Approximate values from a learned model (not first-principles results):

With ML-HSEsol, we obtain for triclinic Zn₈Hg₃RuS₁₂ (P1, no. 1) a saturation magnetic polarisation J_s of 0.004 T.
With ML-r²SCAN+U, we obtain for triclinic YCoCO₅ (P-1, no. 2) a saturation magnetic polarisation J_s of 0.001 T.
With ML-r²SCAN, we obtain for monoclinic Hf₅Zr₃Cu₃ (C2/m, no. 12) a saturation magnetic polarisation J_s of 0.031 T.
Calculations on hexagonal Y₃GaFe₄Si₉ (P6/mmm, no. 191) with ML-GGA-PBEsol yield a saturation magnetic polarisation J_s of 0.012 T.